Machine-learning estimates, not calculations

I4/mcm Ta2B(101) on P-3m1 SrMg2Bi2(10-11) by ML-r2SCAN+rVV10 (remark: this method failed a lab check: work of separation) → work of separation 1.97 J/m²
CrB-type NiB(010) covered by cubic LaB6(111) by ML-r2SCAN+rVV10 → work of separation 2.06 J/m²
orthorhombic AlGaN2(100) [wurtzite (11-20)] covered by MAX-phase Zr2InN(0001) by ML-r2SCAN+rVV10 (remark: this method failed a lab check: work of separation) → work of separation 3.45 J/m²
I41/amd Sn(100) on Fm-3m Ni(100) by ML-r2SCAN+rVV10 → work of separation 3.18 J/m²
cubic PrH2(110) covered by orthorhombic ScGe(111) by ML-r2SCAN+rVV10 → work of separation 1.3 J/m²
cubic YIr2(110) covered by orthorhombic Ti9Se2(010) by ML-r2SCAN+rVV10 → work of separation 3.58 J/m²
interface between Al(111) and N-terminated Ti3AlN(111) by ML-r2SCAN+rVV10 (remark: this method has passed no lab check, and failed one on pairs that react) → work of separation 2.26 J/m²
interface between TiN(001) and Si-terminated Mo3Si(110) by ML-r2SCAN+rVV10 (remark: this method has passed no lab check, and failed one on pairs that react) → work of separation 1.75 J/m²